Output of a DFT surrogate for known or invented materials (not first-principles results):

Crystal & Symmetry & System & Method & Remark & Result \\
\hline
Ba2Ni3P4 & Ibam & - & ML-r2SCAN meta-GGA & - & ε$_{2}$^inter(3 eV) 6.69 \\
C$_{2}$H$_{8}$Cl$_{6}$CuPZr & P2$_{1}$/c & - & ML-r2SCAN+rVV10 shifted to the HSE06 gap & - & refractive index at 589 nm 1.87 \\
ZnRu$_{2}$O$_{5}$ & Cmcm & (110) facet, from the bulk band edges & ML-r2SCAN meta-GGA & - & EA 4.93 eV \\
Ba4La3In3Se14 & P21/c & - & ML-r2SCAN+rVV10 shifted to the HSE06 gap & - & long-wavelength birefringence 0.118 \\
CaMg$_{7}$Cl$_{16}$ & P-3m1 & - & ML-r2SCAN+rVV10 & - & vib. free energy (100 K) 32.8 meV per atom \\
α-Ga$_{2}$O$_{3}$ (0001) contacted by scandium arsenide & - & - & ML-r2SCAN with HSE06 band edges & this method failed a lab check & p-type barrier height 4.31 eV \\
Sr2ZnIn2 & Amm2 & - & ML-r2SCAN meta-GGA & - & cohesive energy per atom 2.40 eV per atom \\
IF & P2$_{1}$/c & - & ML-r2SCAN meta-GGA & - & r2SCAN gap without SOC 1.71 eV \\
Ag$_{3}$InI$_{4}$ & Cmmm & - & ML-r2SCAN+rVV10 shifted to the HSE06 gap & - & direct absorption edge (α = 10 μm⁻¹) 3.07 eV \\
C$_{7}$H$_{12}$O$_{10}$PbI & P-1 & - & ML-r2SCAN+rVV10 shifted to the HSE06 gap & - & direct absorption edge (α = 1 μm⁻¹) 3.86 eV \\
CaScCu$_{3}$ & Cmcm & - & ML-r2SCAN meta-GGA & - & ε$_{2}$^inter(1.5 eV) 17.6 \\
Ti2V4Mg3Zn3 & C2/c & - & ML-r2SCAN meta-GGA & - & reflectance at 633 nm 56.3 % \\